ML-r²SCAN predicts that a (20-1) slab of Y4FeAu in C2/c has a surface energy per unit area of 1.0 J/m2.